Estimated by a model fitted to DFT

Formula & Theory & Remark & Ideal work of separation [J m⁻²] \\
\hline
Fm-3m Al(110) on Pnnm CuSe2(001) & ML-r2SCAN+rVV10 & - & 1.82 \\
Nb$_2$C (100) grown on MgWO$_4$ (010) & ML-r2SCAN+rVV10 & this method failed a lab check: work of separation & 2.08 \\
Fd-3m SrPd2(110) on Fd-3m YRh2(100) & ML-r2SCAN+rVV10 & - & 2.79 \\
SrN$_2$O$_6$ (110) grown on BaB$_2$Se$_6$ (001) & ML-r2SCAN+rVV10 & - & 0.3 \\
Nb$_5$Se$_4$ (110) grown on AgCd$_2$GaS$_4$ (100) & ML-r2SCAN+rVV10 & this method failed a lab check: work of separation & 0.85 \\
Bi (0001) grown on Ge$_4$As$_2$Te$_7$ (0001) & ML-r2SCAN+rVV10 & this method failed a lab check: work of separation & 0.31 \\
Cs (111) grown on WS$_2$ (0001) & ML-r2SCAN+rVV10 & this method failed a lab check: work of separation & 0.55 \\
YB$_{12}$ (111) grown on Na (110) & ML-r2SCAN+rVV10 & - & 1.77 \\
TiC (100) grown on BaSiF$_6$ (10-10) & ML-r2SCAN+rVV10 & this method failed a lab check: work of separation & 0.44 \\
Fd-3m NdPt2(110) on P4/mbm Ta3B2(110) & ML-r2SCAN+rVV10 & - & 4.2 \\
TbZn (100) grown on BaGeF$_6$ (10-10) & ML-r2SCAN+rVV10 & this method failed a lab check: work of separation & 2.48 \\
ThN (111) grown on CuAlS$_2$ (110) & ML-r2SCAN+rVV10 & this method failed a lab check: work of separation & 2.07 \\
SrSn (001) grown on Nd$_2$O$_2$Se (01-11) & ML-r2SCAN+rVV10 & this method failed a lab check: work of separation & 0.62 \\
Cu$_2$GeTe$_3$ (101) grown on GaGeTe (0001) & ML-r2SCAN+rVV10 & this method failed a lab check: work of separation & 0.32 \\
P4/mbm V3B2(100) on P63/mmc Be(10-11) & ML-r2SCAN+rVV10 & - & 4.54 \\
YIr$_2$ (110) grown on WB$_2$ (0001) & ML-r2SCAN+rVV10 & - & 5.26 \\
TiTc (110) grown on Pd$_4$Se (001) & ML-r2SCAN+rVV10 & - & 4.48 \\
MnGa (001) grown on BeO$_2$H$_2$ (001) & ML-r2SCAN+rVV10 & this method failed a lab check: work of separation & 0.82 \\
HoTl (111) grown on Li$_3$Sb (111) & ML-r2SCAN+rVV10 & this method failed a lab check: work of separation & 1.21 \\
CaSe (100) grown on Ba$_2$OTe (001) & ML-r2SCAN+rVV10 & - & 0.32 \\
Nb$_3$Si$_2$ (100) grown on TiSi$_2$ (010) (Fddd) & ML-r2SCAN+rVV10 & - & 3.57 \\
Nb$_3$Si$_2$ (110) grown on LaMg (110) & ML-r2SCAN+rVV10 & - & 3.21 \\
Zr$_5$Si$_3$ (10-10) grown on tetragonal BaTiO$_3$ (110) & ML-r2SCAN+rVV10 & this method failed a lab check: work of separation & 2.47 \\
Rh (111) grown on tetragonal BaTiO$_3$ (110) & ML-r2SCAN+rVV10 & this method failed a lab check: work of separation & 1.36 \\
HfRu (100) grown on Mo$_3$Te$_4$ (10-11) & ML-r2SCAN+rVV10 & - & 2.61 \\
Fddd TiSi2(001) on I41/amd YSi2(001) & ML-r2SCAN+rVV10 & - & 2.28 \\
TaGe$_2$ (10-11) grown on Ru$_2$Si (100) & ML-r2SCAN+rVV10 & - & 4.55 \\
Pnma NdRhO3(100) on Pnma Sr2Ge(001) & ML-r2SCAN+rVV10 & - & 2.53 \\
Pd$_2$B (101) grown on TaN (11-20) (P-6m2) & ML-r2SCAN+rVV10 & - & 3.94 \\
Fm-3m ZrC(100) on P21/m TiS3(10-1) & ML-r2SCAN+rVV10 & this method failed a lab check: work of separation & 1.17 \\
PtS (100) grown on Ge$_2$As$_2$Te$_5$ (0001) & ML-r2SCAN+rVV10 & - & 1.14 \\
CoSi$_2$ (110) grown on MgF$_2$ (110) & ML-r2SCAN+rVV10 & this method failed a lab check: work of separation & 0.56 \\